Machine-learned estimates follow: all values approximate what the named method would give, and none is a calculation or measurement. Some random noise has been added.

Result for an interstitial niobium atom located at the SiGe(110)/Mo boundary (remark: an idealized interface), ML-estimated r2SCAN level, solute segregation energy (energy with the dopant at its preferred interface site less that with it in the semiconductor): -2.8 eV.
Going by ML-estimated r2SCAN+rVV10, the relaxed separation work for Mo$_{2}$C(110) covered first with 0.45 ML of chlorine and then with Tl(0001) (remark: this method has passed no lab check, and failed one on pairs that react) should be 0.7 J/m2.
The binding energy (neutral defects, energy cost of separating the pair) obtained with ML-estimated HSE06 for a silicon dopant on an oxygen site paired with the boron interstitial (Si_O–B_i) in wurtzite zinc(II) oxide is about 2.6 eV.
In this work, the separation energy per unit area (after relaxation, impurity kept on the side that minimizes the energy) for the Al(111)/MgB-terminated MgB$_{2}$(10$\bar{1}$4) interface after the addition of carbon at a dose of 3.9e14 cm^-2 (remark: not checked against measurements) at the ML-estimated r2SCAN level is 2.00 J/m2.
The dopant segregation energy for the S_i defect placed at the NiGe (MnP type)-on-Ge(001) interface (remark: an idealized interface), according to ML-estimated r2SCAN, is -0.8 eV.
For the minimum segregation energy (interface minus semiconductor interior, at the most favourable site) of a single carbon interstitial at the interface of Pt$_{7}$Cu (relaxed from COD 9017665) on Si(110) (remark: an idealized interface), ML-estimated r2SCAN yields -2.1 eV.
As for a vacancy of O next to interstitial Li in alpha-quartz GeO2 (P3121), the binding energy (positive if they attract) (between neutral defects) with ML-estimated HSE06 comes out at 2.03 eV.
The ML-estimated r2SCAN value of the segregation energy (minimum dopant energy over interface sites minus its energy within the semiconductor) for one scandium atom in an interstitial position at an interface site in the amorphous Ti$_{0.8}$B$_{0.2}$O$_{1.63}$N$_{0.18}$/SiGe(001) stack (remark: an idealized interface; a learned potential made the glass) is -5.0 eV.
We report the ML-estimated HSE06 binding energy (neutral pair relative to its separate neutral parts, positive if bound) for the nearest-neighbour pair of one chromium atom in place of a host Te atom and one cobalt atom adsorbed on the sheet in 1L MoTe$_{2}$ as 1.55 eV.
Q: What is the ML-estimated HSE06 binding energy (positive if they attract) (between neutral defects) for the (Ti_i–S_Si) defect complex in silicon-I? A: 1.5 eV.
Checked the ML-estimated HSE06 pair binding energy (neutral charge states, negative if unbound) for vanadium on the Te sublattice directly beside a single gold adatom in 1L MoTe$_{2}$ and got 1.8 eV.
With exchange and correlation described by ML-estimated r2SCAN, the interfacial work of separation (both surfaces relaxed, impurity retained by the one that binds it more strongly) for Ru(0001)/MoO$_{2}$(010) with an amount of hydrogen equivalent to 2/3 ML between film and substrate (remark: not checked against measurements) is 0.57 J/m2.
